Surrogate-model predictions

## ZrS2(0001) [P-3m1] on top of PbSe(100) [Fm-3m]
ML-r2SCAN+rVV10 results
interfacial work of separation: 0.37 J m-2

## LaMg2(100) [Fd-3m] on top of RuAs2(101) [Pnnm]
ML-r2SCAN+rVV10 results
remark: this method failed a lab check: work of separation
interfacial work of separation: 2.8 J m-2

## film of Pt(111) on TiO2-terminated BaTiO3(001)
ML-r2SCAN+rVV10 results
remark: this method failed a lab check: a work of adhesion's change between two substrates
interfacial work of separation: 1.36 J m-2

## ZrO2(111) [Fm-3m] on top of RuSi(110) [P2_13]
ML-r2SCAN+rVV10 results
interfacial work of separation: 1.16 J m-2

## TmTl(110) [Pm-3m] on top of YPt2(110) [Fd-3m]
ML-r2SCAN+rVV10 results
interfacial work of separation: 3.05 J m-2

## P-3m1 AgScSe2(0001) on P-3m1 MgBe2N2(0001)
ML-r2SCAN+rVV10 results
interfacial work of separation: 0.78 J m-2

## CoGa3(001) [P4_2/mnm] on top of TiGe2(010) [Fddd]
ML-r2SCAN+rVV10 results
interfacial work of separation: 2.67 J m-2

## InTe(111) [Fm-3m] on top of CoSi2(111) [Fm-3m]
ML-r2SCAN+rVV10 results
interfacial work of separation: 1.32 J m-2

## Ti2AlC(0001) [P6_3/mmc] on top of BaAg5(11-21) [P6/mmm]
ML-r2SCAN+rVV10 results
interfacial work of separation: 2.68 J m-2

## Im-3m Nb(110) on P4/mmm BaNb4O6(001)
ML-r2SCAN+rVV10 results
interfacial work of separation: 2.3 J m-2

## Cd(0001) [P6_3/mmc] on top of SrMg(100) [Pm-3m]
ML-r2SCAN+rVV10 results
interfacial work of separation: 1.29 J m-2

## P63/mmc Ta2AlC(0001) on I4/m Ti5Se4(100)
ML-r2SCAN+rVV10 results
interfacial work of separation: 2.18 J m-2

## Im-3m Ta(110) on P63/mmc Mg(0001)
ML-r2SCAN+rVV10 results
interfacial work of separation: 2.78 J m-2

## Tl(10-10) [P6_3/mmc] on top of NiMnSb(100) [F-43m]
ML-r2SCAN+rVV10 results
interfacial work of separation: 1.79 J m-2

## PtTe(0001) [R-3m] on top of FePt(001) [P4/mmm]
ML-r2SCAN+rVV10 results
interfacial work of separation: 2.16 J m-2

## Zr2Si(101) [I4/mcm] on top of Hf(0001) [P6_3/mmc]
ML-r2SCAN+rVV10 results
interfacial work of separation: 3.37 J m-2

## CoPt(100) [P4/mmm] on top of AlTi4N3(0001) [P6_3/mmc]
ML-r2SCAN+rVV10 results
interfacial work of separation: 5.74 J m-2

## P213 CoSi(100) on Pm-3m SrHg(110)
ML-r2SCAN+rVV10 results
interfacial work of separation: 2.02 J m-2

## In(001) [I4/mmm] on top of Ir2Si(001) [Pnma]
ML-r2SCAN+rVV10 results
interfacial work of separation: 2.59 J m-2

## film of Pt(111) on WSi2(110)
ML-r2SCAN+rVV10 results
remark: this method has passed no lab check, and failed one on pairs that react
interfacial work of separation: 4.33 J m-2

## Ti3AlN(100) [Pm-3m] on top of RbF(100) [Fm-3m]
ML-r2SCAN+rVV10 results
remark: this method failed a lab check: work of separation
interfacial work of separation: 0.67 J m-2

## TiTc(111) [Pm-3m] on top of CaCN2(01-12) [R-3m]
ML-r2SCAN+rVV10 results
remark: this method failed a lab check: work of separation
interfacial work of separation: 1.33 J m-2

## NiSi(001) [Pnma] on top of Mo5Ge3(100) [I4/mcm]
ML-r2SCAN+rVV10 results
interfacial work of separation: 2.92 J m-2

## In(110) [I4/mmm] on top of Ti2GaN(0001) [P6_3/mmc]
ML-r2SCAN+rVV10 results
interfacial work of separation: 3 J m-2

## V3Sb(111) [Pm-3n] on top of Sc5Ge3(0001) [P6_3/mcm]
ML-r2SCAN+rVV10 results
interfacial work of separation: 2.83 J m-2

## Tb2O2Te(103) [I4/mmm] on top of InAs(110) [F-43m]
ML-r2SCAN+rVV10 results
interfacial work of separation: 0.57 J m-2

## NiB(111) [Cmcm] on top of Pd(111) [Fm-3m]
ML-r2SCAN+rVV10 results
interfacial work of separation: 4.11 J m-2

## P63/mcm Hf5Si3(10-10) on R3m BaTiO3(11-20)
ML-r2SCAN+rVV10 results
remark: this method failed a lab check: work of separation
interfacial work of separation: 2.51 J m-2

## Zr3O(10-11) [R-3c] on top of Cu(110) [Fm-3m]
ML-r2SCAN+rVV10 results
interfacial work of separation: 3.39 J m-2

## TiN(100) [Fm-3m] on top of ZrRh3(100) [Pm-3m]
ML-r2SCAN+rVV10 results
interfacial work of separation: 2.73 J m-2

## Ti3InN(111) [Pm-3m] on top of Ti5Si3(10-10) [P6_3/mcm]
ML-r2SCAN+rVV10 results
interfacial work of separation: 3.7 J m-2

## Ba3MgNb2O9(11-20) [P-3m1] on top of MgBr2(0001) [P-3m1]
ML-r2SCAN+rVV10 results
interfacial work of separation: 0.38 J m-2